Machine-learning estimates, not calculations

| crystal | method | remark | work of separation [J m⁻²] |
|---|---|---|---|
| trigonal Pr2O2S(0001)/monoclinic Al2O3(100) | ML-r²SCAN+rVV10 | - | 0.79 |
| P63/mmc AgAlO2(10-10) on Fm-3m CsF(100) | ML-r²SCAN+rVV10 | - | 0.32 |
| cubic PtAl(111)/rhombohedral Bi(0001) | ML-r²SCAN+rVV10 | - | 1.56 |
| tetragonal WSi2(101)/tetragonal BaZrN2(001) | ML-r²SCAN+rVV10 | this method failed a lab check: work of separation | 1.57 |
| rhombohedral NaTmS2(10-14)/cubic PbTiO3(110) | ML-r²SCAN+rVV10 | - | 1.02 |
| cubic RuAl(110)/rhombohedral Bi2Te2Se(0001) | ML-r²SCAN+rVV10 | this method failed a lab check: work of separation | 1.35 |
| P4/nmm SmSF(001) on P63/mmc MoSe2(0001) | ML-r²SCAN+rVV10 | - | 0.29 |
| hexagonal NiSb(0001)/monoclinic YTaO4(010) | ML-r²SCAN+rVV10 | this method failed a lab check: work of separation | 1.56 |
| orthorhombic TiSi(110)/orthorhombic Zn2SnO4(100) [spinel (110)] | ML-r²SCAN+rVV10 | this method failed a lab check: work of separation | 2.03 |
| Pmn21 WTe2(001) on Immm V3B4(112) | ML-r²SCAN+rVV10 | - | 0.85 |
| P63/mmc Ru(0001) on I4/mmm La2O2Te(101) | ML-r²SCAN+rVV10 | this method failed a lab check: work of separation | 0.92 |
| bcc W(110)/FeB-type ZrGe(010) | ML-r²SCAN+rVV10 | - | 3.87 |
| B-terminated MgB2(10−14) (aluminium diboride structure)–Sb(0001) interface | ML-r²SCAN+rVV10 | this method has passed no lab check, and failed one on pairs that react | 0.57 |
| hexagonal Zr(10-10)/β-PbF2(111) | ML-r²SCAN+rVV10 | this method failed a lab check: work of separation | 2.46 |
| L12 CuAu3(100)/cubic Mo3Si(100) | ML-r²SCAN+rVV10 | - | 3.64 |
| tetragonal LaOF(101)/cubic GaAs(111)B | ML-r²SCAN+rVV10 | - | 0.88 |
| tetragonal InGaP2(001) [zincblende (100)]/orthorhombic Sr3Sn2O7(100) | ML-r²SCAN+rVV10 | - | 1.14 |
| cubic Ir(110)/monoclinic LaTaO4(001) | ML-r²SCAN+rVV10 | this method failed a lab check: work of separation | 1.71 |
| bcc V(100)/hexagonal Pt2Ge(10-11) | ML-r²SCAN+rVV10 | - | 4.96 |
| monoclinic Ta6S(001)/cubic Sc3InN(110) | ML-r²SCAN+rVV10 | - | 3.29 |
| P63/mmc MoSe2(0001) on Pnma TlAgTe(001) | ML-r²SCAN+rVV10 | - | 0.27 |
| I41md NbAs(001) on I4/m Nb4N5(001) | ML-r²SCAN+rVV10 | - | 3.53 |
| rutile RuO2(100)/tetragonal InGaSb2(100) [zincblende (110)] | ML-r²SCAN+rVV10 | this method failed a lab check: work of separation | 1.31 |
| Cmc21 Ag5SbS4(110) on Pnma Sn2S3(001) | ML-r²SCAN+rVV10 | - | 0.41 |